Surrogate-model predictions

According to surrogate HSE06, As(N)-F(N) in GaN has an association energy (Fermi level at the conduction band minimum, isolated defects minus complex) of 0.84 eV.

At the ML-HSE06 level, N at a substitutional site neighboring vanadium at a substitutional site in Si shows an association energy (Fermi level in the middle of the gap, isolated defects minus complex) of 1.76 eV.

According to ML-predicted HSE06, Mg(Hf)-Na(Zr) in ordered Hf0.5Zr0.5O2 [Pc] (chemically ordered alloy) has an association energy (Mg(Hf)[+] + Na(Zr)[0] ⇌ (Mg(Hf)-Na(Zr))[+], isolated defects minus complex) of 1.37 eV.

According to ML-HSE06, As(N)-Mg(Al) in AlN has an association energy (As(N)[2+] + Mg(Al)[0] ⇌ (As(N)-Mg(Al))[2+], isolated defects minus complex) of 2.02 eV.

At the ML-estimated HSE06 level, Be(Hf)-Li(i) in monoclinic HfO2 shows an association energy (neutral defects, isolated defects minus complex) of 5.54 eV.

At the ML-estimated HSE06 level, C on N's site next to interstitial vanadium (V, which isn't a vacancy) in h-BN [P63/mmc] shows an association energy (neutral defects, isolated defects minus complex) of 4 eV.

At the ML-predicted HSE06 level, Ag(Ga)-C(O) in monoclinic Ga2O3 shows an association energy (Ag(Ga)[2−] + C(O)[0] ⇌ (Ag(Ga)-C(O))[2−], isolated defects minus complex) of 0.07 eV.

At the ML-HSE06 level, Mg(Sr)-Zn(Ti) in antiferrodistortive SrTiO3 shows an association energy (Fermi level in the middle of the gap, isolated defects minus complex) of 0.03 eV.

At the estimated HSE06 level, As(C)-Sn(C) in 4H-SiC [P63mc] shows an association energy (As(C)[+] + Sn(C)[0] ⇌ (As(C)-Sn(C))[+], isolated defects minus complex) of -0.35 eV.

According to surrogate HSE06, Ga(C)-S(C) in diamond (C) has an association energy (Fermi level in the middle of the gap, isolated defects minus complex) of 2.52 eV.

According to estimated HSE06, C on O's site next to interstitial O in α-Al2O3 [R-3c] has an association energy (C(O)[3+] + O(i)[0] ⇌ (C(O)-O(i))[3+], isolated defects minus complex) of 3.62 eV.

According to surrogate HSE06, Y(W)-O(i) in 2H-WS2 [P63/mmc] has an association energy (Fermi level in the middle of the gap, isolated defects minus complex) of 0.6 eV.